Read every value below as a machine-learned estimate of what the stated method would give, not as a calculation or measurement. Some random noise has been added.

The ML-predicted r2SCAN functional places the dopant segregation energy (positive if the dopant prefers the semiconductor interior to every interface site) for Au at an interstitial site at the interface of ScRh (relaxed from COD 2310892) on Si(001) (remark: an idealized interface) at -2.40 eV.
According to ML-predicted HSE06, the pairing energy (isolated neutral defects minus neutral pair, positive if bound) for an extra W atom between lattice sites directly beside Ge substituting for Si in silicon equals about 0.0 eV.
For the neutral-pair binding energy (positive when the pair is more stable than its separate neutral parts) for the Sb-on-S substitution with the Pd interstitial as its nearest neighbour in bulk 2H-WS2, the ML-predicted HSE06 value is 1.0 eV.
Evaluating the relaxed separation work (lower of the values for leaving the impurity on the film or on the substrate) for the Pt(111)/A-type sesquioxide-type La2O3(0001) boundary decorated with a sheet density of 5.3e14 N atoms per cm² (remark: not checked against measurements) with ML-predicted r2SCAN gives 0.7 J/m².
In the case of the Sb_O substitutional defect with a single Cr interstitial as its nearest neighbour in tetragonal SrTiO3, the binding energy (separated minus paired, all defects neutral) from ML-predicted HSE06 is 3.4 eV.
Within ML-predicted r2SCAN+rVV10, the work of separation after relaxation for the Sb(0001)/Ta-ended Ta2N(10-11) (ε-Fe2N structure) interface after the addition of N at a dose of 7.1e14 cm^-2 (remark: this method has passed no lab check, and failed one on pairs that react) comes to about 0.7 J/m2.
